These notes report only estimates from a machine-learned model of what the named methods would give, not calculations or measurements. Some random noise has been added.

The E_bind (neutral defects, positive = bound) for a pair made of a substitutional Cr impurity and a substitutional Pd impurity in Si, according to ML-predicted hybrid DFT (HSE06), is 0.7 eV.
If ML-predicted hybrid DFT (HSE06) is used for a pair made of nickel substituting for silicon and aluminum at an interstitial site in zinc-blende Si$_{0.5}$Ge$_{0.5}$ (ordered alloy phase), the resulting binding energy (positive if they attract) (between neutral defects) is about 2.3 eV.
The association energy (energy cost of separating the pair) for neutral pair from neutral constituents that ML-predicted hybrid DFT (HSE06) assigns to Ta on Ge's site next to interstitial vanadium in diamond-cubic Ge (Fd-3m) is 1.45 eV.
The ML-predicted hybrid DFT (HSE06) data give the total cluster binding energy for a single Sb2Ga2V defect in Ge (remark: all defects neutral) as 4.0 eV.
At the ML-predicted hybrid DFT (HSE06) level, the binding energy Eb for neutral pair from neutral constituents (positive = bound) for the complex formed by a nickel dopant on a germanium site and an interstitial gold atom in zinc-blende SiGe (compositionally ordered alloy) is 2.1 eV.
What does ML-predicted hybrid DFT (HSE06) give for the binding energy (neutral defects, positive = bound) of H on Si's site next to interstitial Ta in diamond cubic Si (Fd-3m)? 2.9 eV.
If you need the association energy (neutral defects, energy cost of separating the pair) for a ruthenium substitutional neighboring a nitrogen substitutional in Si (silicon), ML-predicted hybrid DFT (HSE06) gives about 1.9 eV.
Entry for the defect in diamond cubic Si (Fd-3m) made by adding one Mn atom in an interstitial position to the vacancy-centred Te4V cluster (remark: all defects neutral): ML-predicted hybrid DFT (HSE06) binding energy of the added interstitial = 0.1 eV.
If you need the complex binding energy for neutral pair from neutral constituents (positive means attraction) for a complex of silicon-site cobalt and germanium-site lanthanum (CoSi–LaGe) in zinc blende Si<sub>0.5</sub>Ge<sub>0.5</sub> (chemically ordered alloy), ML-predicted hybrid DFT (HSE06) gives 2.0 eV.
Q: What is the ML-predicted hybrid DFT (HSE06) binding energy (positive if they attract) (between neutral defects) for Cu on Ge's site next to interstitial Sc in zinc-blende SiGe (F-43m, an ordered alloy)? A: 2.6 eV.
The ML-predicted hybrid DFT (HSE06) E_b (neutral defects, energy cost of separating the pair) for the Wᵢ-Sn_{Ge} associate in zinc-blende SiGe (F4̄3m, cubic, ordered alloy) is -0.1 eV.
In ML-predicted hybrid DFT (HSE06), the total binding energy associated with the vacancy-dopant cluster N2Mg2V in diamond cubic elemental silicon (#227) (remark: all defects neutral) is 7.46 eV.
For the binding energy of the complex (neutral defects, energy cost of separating the pair) for La replacing Si complexed with B replacing Si in zinc-blende SiGe (ordered alloy phase), the ML-predicted hybrid DFT (HSE06) value is 0.84 eV.
For a Re–Mn defect pair (Re_{Si}–Mn_{i}) in zinc-blende SiGe (F-43m, alloy in an ordered configuration), the binding energy (positive if they attract) (between neutral defects) at the ML-predicted hybrid DFT (HSE06) level of theory is about 1.9 eV.
Entry for the scandium–cobalt complex (Sc_Ge–Co_i) in zinc-blende Si0.5Ge0.5 (No. 216, ordered mixed crystal): ML-predicted hybrid DFT (HSE06) binding energy of the complex (positive if bound) for neutral pair from neutral constituents = about 2.0 eV.
In the case of a complex of substitutional strontium and substitutional zinc in Si (silicon), the binding energy (neutral pair from neutral constituents, positive means attraction) from ML-predicted hybrid DFT (HSE06) is 1.83 eV.
The total binding energy (energy released on assembling the neutral cluster from isolated neutral defects) for a monovacancy with one Zn and one C substituted in its first shell in α-Ge, according to ML-predicted hybrid DFT (HSE06), is 1.29 eV.
The ML-predicted hybrid DFT (HSE06) functional places the complex binding energy for neutral pair from neutral constituents (energy cost of separating the pair) for a Zn_i-Zn_i pair in zinc blende SiGe (chemically ordered alloy) at 0.92 eV.
